Machine-learning estimates, not calculations

Within ML-r2SCAN+rVV10, Nb(110) [Im-3m] on top of LaLuO3(001) [Pnma] (remark: this method failed a lab check: work of separation) is found to have a work of separation of 2.12 J/m².